# Values estimated by a neural network for real and hypothetical materials

| Formula | Space group | System | Functional | Ionization energy [eV] |
|---|---|---|---|---|
| Fe8K7O16Rb | Pbcm | (210) slab | ML-DFT (r2SCAN) | 3.34 |
| CdO4Y2 | Fd-3m | (100) slab | ML-DFT (r2SCAN) | 5.07 |
| AgMg2ScSe4 | Cmmm | (110) slab | ML-r2SCAN+rVV10 | 5.27 |
| Li2Mg4Si4O13 | P-1 | (001) surface | ML-r2SCAN+U | 6.80 |